Predictions of a model fitted to DFT for real and hypothetical materials (not calculations)

Calculations on AlMo3P6N (space group P6_3/mmc, hexagonal) with ML-r2SCAN yield a C33 of 360 GPa. Calculations on La4As3S (space group I4/mmm, tetragonal) with ML-r²SCAN+rVV10 yield a C33 of 169 GPa. With ML-r²SCAN+rVV10 and r²SCAN, we obtain for GeSbAsPt2O11 (space group C2, monoclinic) a C33 of 256 GPa. Calculations on Ag4Se (space group I4/m, tetragonal) with ML-r2SCAN yield a C33 of 106 GPa. Calculations on Nd2AuSb3 (space group Pnma, orthorhombic) with ML-r2SCAN yield a C33 of 103 GPa. Calculations on YNi2Zn4 (space group P2/m, monoclinic) with ML-r2SCAN yield a C33 of 178 GPa. With ML-r²SCAN+rVV10, we obtain for C6H11O5S (space group P1) a C33 of 34 GPa. Calculations on TaScBi2Pd4 (space group R-3m, rhombohedral) with ML-r2SCAN yield a C33 of 160 GPa. Calculations on Ca2Ni4Sb10As (space group Immm, orthorhombic) with ML-r2SCAN yield a C33 of 124 GPa. With ML-r2SCAN, we obtain for Y5Zn4Si4 (space group I4mm, tetragonal) a C33 of 166 GPa. Calculations on Ba2Al2Sn3Mo2C (space group P-6m2) with ML-r2SCAN yield a C33 of 126 GPa. Calculations on C9H9Br2CuSb2 (space group R3c, rhombohedral) with ML-r²SCAN+rVV10 yield a C33 of 24 GPa. With ML-r2SCAN, we obtain for Sr2YMg (space group P4mm, tetragonal) a C33 of 30 GPa. With ML-r2SCAN, we obtain for YMnInS3 (space group Pnma, orthorhombic) a C33 of 69 GPa. Calculations on Sr15Ca5Fe4 (space group I4/m, tetragonal) with ML-r2SCAN yield a C33 of 28 GPa. With ML-r²SCAN+rVV10, we obtain for LiAg3BrCl3 (space group I-42m) a C33 of 37 GPa.